Estimates from a network trained on simulations for materials that may not exist

compound	space group	method	Δn (long-wavelength limit)
C19H15N3O	P-1	ML-r²SCAN+rVV10 shifted to the HSE06 gap	0.44
Ba2NiPbBrF7	P4/mmm	ML-r²SCAN+U shifted to the HSE06 gap	0.033
Ru(HCl2)Cl3	C2/c	ML-r²SCAN+rVV10 shifted to the HSE06 gap	0.40
CeIn2Ge9N11	P-1	ML-r²SCAN shifted to the HSE06 gap	0.076
Ba4Sn8Te3Se8O	Cc	ML-r²SCAN+rVV10 shifted to the HSE06 gap	0.41
Mn4H17P9O23	P212121	ML-r²SCAN+U shifted to the HSE06 gap	0.0127
Cs2LiScI6	P-3m1	ML-r²SCAN+rVV10 shifted to the HSE06 gap	0.0113
ordered Mg0.8Cd0.2O	P21/m	ML-r²SCAN shifted to the HSE06 gap	0.0221